Task: estimate the ML-DFT (r2SCAN) result for Ba6CdSn(BO3)6 (R-3, no. 148) (absolute temperature 300 K).
Answer: κL (isotopically pure) 1.8 W m-1 K-1

Task: estimate the ML-DFT (r2SCAN) result for NaSr3NbO6 (R-3c, no. 167) (absolute temperature 300 K).
Answer: κL (isotopically pure) 4 W m-1 K-1

Q: What does ML-DFT (r2SCAN) give for SrHf2MgC2O10 (P2, no. 3) (absolute temperature 300 K)?
A: The κL (isotopically pure) is 1.9 W m-1 K-1.

Q: What does ML-DFT (r2SCAN) give for Li2Ga7 (R3m, no. 160) (temperature: 300)?
A: The isotopically pure average lattice thermal conductivity at 300 K (r2SCAN, BTE) is 1.3 W m-1 K-1.

Q: What does ML-DFT (r2SCAN) give for Sr2GeO3 (Pbcn, no. 60) (absolute temperature 300 K)?
A: The κL (isotopically pure) is 3 W m-1 K-1.

Task: estimate the ML-DFT (r2SCAN) result for Na2LiTl3Cu2In2S10 (C2, no. 5) (absolute temperature 300 K).
Answer: κL (isotopically pure) 1.4 W m-1 K-1

Task: estimate the ML-DFT (r2SCAN) result for Be5PtTe6 (P-4m2) (temperature: 300).
Answer: isotopically pure average lattice thermal conductivity at 300 K (r2SCAN, BTE) 33 W m-1 K-1

Task: estimate the ML-r2SCAN+rVV10 result for Al2GaSi2BiAs2 (P63mc, no. 186).
Answer: isotopically pure average lattice thermal conductivity at 300 K (r2SCAN, BTE) 27 W m-1 K-1

Task: estimate the ML-DFT (r2SCAN) result for ordered Cd0.4Hg0.6Ir2S4 (Fmm2, no. 42) (absolute temperature 300 K).
Answer: κL (isotopically pure) 4 W m-1 K-1

Q: What does ML-r2SCAN+rVV10 give for In7S10 (R32, no. 155) (absolute temperature 300 K)?
A: The κL (isotopically pure) is 1.3 W m-1 K-1.

Q: What does ML-DFT (r2SCAN) give for YScGeO5 (Pbam, no. 55)?
A: The isotopically pure average lattice thermal conductivity at 300 K (r2SCAN, BTE) is 6 W m-1 K-1.

Task: estimate the ML-DFT (r2SCAN) result for zircon-type neodymium vanadate.
Answer: isotopically pure average lattice thermal conductivity at 300 K (r2SCAN, BTE) 9 W m-1 K-1

Q: What does ML-r2SCAN+rVV10 give for Sr7MgSn8B16S48 (P1, no. 1) (temperature: 300)?
A: The isotopically pure average lattice thermal conductivity at 300 K (r2SCAN, BTE) is 1.0 W m-1 K-1.

Q: What does ML-DFT (r2SCAN) give for calcium pyrosulfate (CaS2O7) (P21/c, no. 14) (temperature: 300)?
A: The isotopically pure average lattice thermal conductivity at 300 K (r2SCAN, BTE) is 0.8 W m-1 K-1.

Q: What does ML-DFT (r2SCAN) give for Ca2FeVO6 (P21/c, no. 14) (absolute temperature 300 K)?
A: The κL (isotopically pure) is 4 W m-1 K-1.

Task: estimate the ML-DFT (r2SCAN) result for C12H17NS (P21) (at 300 K).
Answer: κL (isotopically pure) 1.3 W m-1 K-1

Q: What does ML-DFT (r2SCAN) give for Li2SnF6 (P42/mnm) (at 300 K)?
A: The κL (isotopically pure) is 2.8 W m-1 K-1.

Task: estimate the ML-r2SCAN+rVV10 result for InGeTe3 (R-3) (at 300 K).
Answer: κL (isotopically pure) 1.8 W m-1 K-1

Task: estimate the ML-DFT (r2SCAN) result for NaZnHAs2O7 (P-1, no. 2) (absolute temperature 300 K).
Answer: κL (isotopically pure) 1.9 W m-1 K-1

Q: What does ML-DFT (r2SCAN) give for Al8Ge5Sb2 (P21/c, no. 14) (temperature: 300)?
A: The isotopically pure average lattice thermal conductivity at 300 K (r2SCAN, BTE) is 9 W m-1 K-1.

Task: estimate the ML-DFT (r2SCAN) result for BaNd2MnS5 (I4/mcm, no. 140) (absolute temperature 300 K).
Answer: κL (isotopically pure) 1.3 W m-1 K-1

Q: What does ML-DFT (r2SCAN) give for YScPa2O8 (P-42m, no. 111) (temperature: 300)?
A: The isotopically pure average lattice thermal conductivity at 300 K (r2SCAN, BTE) is 5 W m-1 K-1.

Task: estimate the ML-DFT (r2SCAN) result for Ag2MgSiSeS3 (Cm, no. 8) (absolute temperature 300 K).
Answer: κL (isotopically pure) 0.9 W m-1 K-1

Q: What does ML-r2SCAN+rVV10 give for RaAg3HgSbP8 (P21/c) (at 300 K)?
A: The κL (isotopically pure) is 1.0 W m-1 K-1.

Q: What does ML-DFT (r2SCAN) give for LiTbSe2 (R-3m, no. 166)?
A: The isotopically pure average lattice thermal conductivity at 300 K (r2SCAN, BTE) is 2.2 W m-1 K-1.

Task: estimate the ML-DFT (r2SCAN) result for KLiHgS2 (I-4m2) (at 300 K).
Answer: κL (isotopically pure) 0.8 W m-1 K-1

Q: What does ML-r2SCAN+U give for MgMnSc2O6 (R-3, no. 148) (absolute temperature 300 K)?
A: The κL (isotopically pure) is 9 W m-1 K-1.

Task: estimate the ML-DFT (r2SCAN) result for MgSc2SnO6 (R3) (at 300 K).
Answer: κL (isotopically pure) 11 W m-1 K-1

Task: estimate the ML-DFT (r2SCAN) result for rhodium diarsenide (RhAs2) (P21/c, no. 14).
Answer: isotopically pure average lattice thermal conductivity at 300 K (r2SCAN, BTE) 28 W m-1 K-1

Q: What does ML-r2SCAN+U give for Ni3VO5 (P63/mmc) (at 300 K)?
A: The κL (isotopically pure) is 11 W m-1 K-1.

Q: What does ML-DFT (r2SCAN) give for ordered In0.5Ga0.5S (Pmn21, no. 31) (temperature: 300)?
A: The isotopically pure average lattice thermal conductivity at 300 K (r2SCAN, BTE) is 7 W m-1 K-1.

Q: What does ML-DFT (r2SCAN) give for La3Cu3Sn2As8Se10 (P21, no. 4) (temperature: 300)?
A: The isotopically pure average lattice thermal conductivity at 300 K (r2SCAN, BTE) is 0.6 W m-1 K-1.